Surrogate-model predictions

surrogate DFT-HSE06 predicts that migration of the Ge interstitial in rhombohedral LaAlO3 (+2 charge state) has a migration barrier of 1.41 eV.

surrogate DFT-r2SCAN predicts that Sb migration by the vacancy mechanism in TaN in P-6m2 (WC-type, on Ta's site, paired with a vacancy of Ta) has a migration barrier of 3.57 eV.

estimated DFT-HSE06 predicts that Y migration by the interstitial mechanism in CaF2 in Fm-3m (fluorite-type, charge +1) has a migration barrier of 1.69 eV.

ML-DFT-r2SCAN gives diffusion of the P_Zn-V_Zn complex in Se1 Zn1 (-1 charge state) a migration barrier of 1.92 eV.

ML-DFT-HSE06 gives migration of the Sn interstitial in Mg1 O1 (neutral) a migration barrier of 0.56 eV.

ML-predicted DFT-r2SCAN predicts that Co migration by the interstitial mechanism in Al2O3 in C2/m (θ-phase, charge +3) has a migration barrier of 1.36 eV.

surrogate DFT-r2SCAN predicts that Au migration by the interstitial mechanism in GaSb in F-43m (zinc-blende, charge +1) has a migration barrier of 0.37 eV.

ML-estimated DFT-r2SCAN predicts that migration of the S interstitial in α-quartz SiO2 (+2 charge state) has a migration barrier of 1.02 eV.

surrogate DFT-HSE06 gives migration of the B interstitial in ordered crystalline InGaZnO4 (+1 charge state) a migration barrier of 1.31 eV.

surrogate DFT-r2SCAN gives diffusion of the Mn_Ti-V_Ti complex in rutile TiO2 (-1 charge state) a migration barrier of 1.95 eV.

estimated DFT-HSE06 predicts that migration of the Au interstitial in Te1 Zn1 (+1 charge state) has a migration barrier of 0.38 eV.

ML-estimated DFT-r2SCAN predicts that migration of the O interstitial in 3C-SiC (+2 charge state) has a migration barrier of 3.56 eV.

ML-estimated DFT-HSE06 gives migration of the Fe interstitial in polar orthorhombic HfO2 (+1 charge state) a migration barrier of 2.13 eV.

estimated DFT-r2SCAN gives diffusion of the P_Al-V_Al complex in Al a migration barrier of 0.95 eV.

estimated DFT-r2SCAN predicts that migration of the I interstitial in bulk 2H-WSe2 (+1 charge state) has a migration barrier of 1.02 eV.

ML-estimated DFT-HSE06 gives migration of the Y interstitial in ordered zinc-blende InGaAs2 (+3 charge state) a migration barrier of 1.36 eV.